Within ML-HSE06, triclinic TlZn(HSO4)(SO4)·2H2O (#1) is found to have a predicted bandgap of 6.43 eV.
A neutral missing Sn atom (VSn) in orthorhombic intermetallic IrPtSn (#62) (Sn-rich conditions) was studied in ML-r2SCAN, where its formation energy equals 2.38 eV.